Estimated by a model fitted to DFT

crystal  theory  remark  result
film of PtSb(10-11) [P6₃/mmc] on Ni(100) [Fm-3m]  ML-estimated r²SCAN+rVV10  -  separation work 3.07 J/m^2
P21/c Co2Al9(101) on Fm-3m PbSe(110)  ML-estimated r²SCAN+rVV10  this method failed a lab check: work of separation  separation work 1.33 J/m^2
film of NbSi₂(0001) [P6₂22] on BeTe(100) [F-43m]  ML-estimated r²SCAN+rVV10  this method failed a lab check: work of separation  separation work 1.63 J/m^2
film of RbLuS₂(0001) [R-3m] on CaO(100) [Fm-3m]  ML-estimated r²SCAN+rVV10  -  separation work 0.16 J/m^2
Cr(110)/Ru-terminated caesium chloride-type RuSi(111)  ML-estimated r²SCAN+rVV10  this method has passed no lab check, and failed one on pairs that react  ideal work of separation (W_sep) 4.03 J/m^2
film of Ni₃C(01-12) [R-3c] on Mg₄Ta₂O₉(0001) [P-3c1]  ML-estimated r²SCAN+rVV10  this method failed a lab check: work of separation  separation work 1.88 J/m^2
film of Ti₅Te₄(100) [I4/m] on IrGe(011) [Pnma]  ML-estimated r²SCAN+rVV10  -  separation work 1.3 J/m^2
Pnma PdSi(111) on R-3m PtCoO2(01-12)  ML-estimated r²SCAN+rVV10  -  separation work 2.69 J/m^2
Fm-3m TiC(100) on Pnnm PtGe2(110)  ML-estimated r²SCAN+rVV10  -  separation work 1.87 J/m^2
film of K₂SnCl₆(100) [Fm-3m] on B(01-12) [R-3m]  ML-estimated r²SCAN+rVV10  -  separation work 0.64 J/m^2
Pm-3m Cu3Au(110) on R32 Ni3S2(10-11)  ML-estimated r²SCAN+rVV10  -  separation work 1.93 J/m^2
P63/mmc Sr(10-10) on P213 PdGa(100)  ML-estimated r²SCAN+rVV10  -  separation work 1.93 J/m^2
film of ThIr₅(10-10) [P6/mmm] on V₂C(111) [Pbcn]  ML-estimated r²SCAN+rVV10  -  separation work 5.07 J/m^2
film of PrPt₂(100) [Fd-3m] on ScSe(100) [Fm-3m]  ML-estimated r²SCAN+rVV10  -  separation work 2 J/m^2
Pmmn RuB2(110) on Fm-3m Co2FeAl(100)  ML-estimated r²SCAN+rVV10  -  separation work 4.27 J/m^2
film of Ti₈C₅(0001) [R-3m] on Na(110) [Im-3m]  ML-estimated r²SCAN+rVV10  -  separation work 1.34 J/m^2
film of Al(111) [Fm-3m] on LuPd(100) [Pm-3m]  ML-estimated r²SCAN+rVV10  -  separation work 2.85 J/m^2
Pm-3m TbHg(111) on Im-3m Mo(111)  ML-estimated r²SCAN+rVV10  -  separation work 3.36 J/m^2
film of SiTe₂(10-10) [P-3m1] on GeO₂(10-11) [P3₁21]  ML-estimated r²SCAN+rVV10  this method failed a lab check: work of separation  separation work 0.95 J/m^2
film of ZrPtGe(001) [Pnma] on NbGe₂(10-10) [P6₂22]  ML-estimated r²SCAN+rVV10  -  separation work 2.85 J/m^2
film of LaSb(100) [Fm-3m] on GeSe(100) [Pnma]  ML-estimated r²SCAN+rVV10  this method failed a lab check: work of separation  separation work 0.68 J/m^2
film of PdSi(101) [Pnma] on NdHg(110) [Pm-3m]  ML-estimated r²SCAN+rVV10  -  separation work 2.29 J/m^2
Fm-3m TaN(100) on Fd-3m YNi2(111)  ML-estimated r²SCAN+rVV10  -  separation work 2.52 J/m^2
film of MoN(11-20) [P6₃mc] on Ta₃N₅(110) [Cmcm]  ML-estimated r²SCAN+rVV10  this method failed a lab check: work of separation  separation work 2.62 J/m^2